Machine-learning estimates, not calculations

Calculations on a cubic CoGa(110)/monoclinic ZrTe₃(10-1) junction with ML-r²SCAN+rVV10 yield a W_sep of 1.3 J/m².
With ML-r²SCAN+rVV10, we obtain for a tetragonal TaMoN(001)/hexagonal Co(0001) junction a W_sep of 2.2 J/m².
Calculations on a film of Al(111) on orthorhombic perovskite-structured CaZrO₃(001) with ML-r²SCAN+rVV10 (remark: this method failed a lab check: a work of adhesion's change between two substrates) yield a W_sep of 1.2 J/m².
With ML-r²SCAN+rVV10, we obtain for a hexagonal CuScO₂(11-20)/α-CaF₂(110) junction a W_sep of 1.5 J/m².
Calculations on a monoclinic MoO₂(10-1)/β-Co(111) junction with ML-r²SCAN+rVV10 yield a W_sep of 2.1 J/m².
Calculations on a cubic NaBr(110)/cubic Sc₄C₃(110) junction with ML-r²SCAN+rVV10 yield a W_sep of 1.1 J/m².
With ML-r²SCAN+rVV10, we obtain for a tetragonal Pd₄S(110)/rutile-type CoF₂(101) junction (remark: this method failed a lab check: work of separation) a W_sep of 1.1 J/m².
With ML-r²SCAN+rVV10, we obtain for RuAl(110) on BiOCl(001) (matlockite structure) (remark: this method failed a lab check: a work of adhesion's change between two substrates) a W_sep of 0.5 J/m².
With ML-r²SCAN+rVV10, we obtain for Ir(111) on Ga-ended Ti2GaC(0001) (211 MAX structure) (remark: this method has passed no lab check, and failed one on pairs that react) a W_sep of 4.4 J/m².
With ML-r²SCAN+rVV10, we obtain for a tetragonal ZrH₂(112)/cubic Co₂MnGa(110) junction a W_sep of 2.9 J/m².
With ML-r²SCAN+rVV10, we obtain for an orthorhombic KAuO₂(001)/rhombohedral RbTmO₂(0001) junction a W_sep of 0.7 J/m².
Calculations on P63/mmc Nb2AlC(0001) on R-3m PdCoO2(01-15) with ML-r²SCAN+rVV10 yield a W_sep of 4.4 J/m².
With ML-r²SCAN+rVV10, we obtain for a tetragonal Ti₂N(110)/rhombohedral ZnSnO₃(11-20) junction (remark: this method failed a lab check: work of separation) a W_sep of 4.3 J/m².
Calculations on P-421c Pd4S(001) on I4/mcm Hf2Ge(101) with ML-r²SCAN+rVV10 yield a W_sep of 4.7 J/m².
With ML-r²SCAN+rVV10, we obtain for P4/mmm MnPd(110) on P63/mmc Ru(0001) a W_sep of 4 J/m².
Calculations on P63/mmc Hf(0001) on R-3m MgCN2(01-12) with ML-r²SCAN+rVV10 (remark: this method failed a lab check: work of separation) yield a W_sep of 1.1 J/m².
Calculations on a CsCl-type HoRh(110)/hexagonal MoP(10-10) junction with ML-r²SCAN+rVV10 yield a W_sep of 3.4 J/m².
With ML-r²SCAN+rVV10, we obtain for a rhombohedral Ni₃Se₂(01-12)/NaCl-type TbAs(100) junction a W_sep of 0.8 J/m².
With ML-r²SCAN+rVV10, we obtain for Im-3m K(100) on Pm-3m NdZn(110) a W_sep of 0.7 J/m².
With ML-r²SCAN+rVV10, we obtain for a tetragonal ZrH₂(101)/H-phase Ti₂AlN(0001) junction a W_sep of 3.3 J/m².
Calculations on a cubic BeS(100)/rhombohedral ScBO₃(10-14) junction with ML-r²SCAN+rVV10 yield a W_sep of 1.1 J/m².
Calculations on R-3m Ge4As2Te7(0001) on R-3 ScCl3(0001) with ML-r²SCAN+rVV10 yield a W_sep of 0.2 J/m².
Calculations on Pm-3n Nb3Au(100) on Pnma Ni2Si(100) with ML-r²SCAN+rVV10 yield a W_sep of 4.6 J/m².
With ML-r²SCAN+rVV10, we obtain for a cubic PbSe(110)/cubic La₂Hf₂O₇(110) junction a W_sep of 0.5 J/m².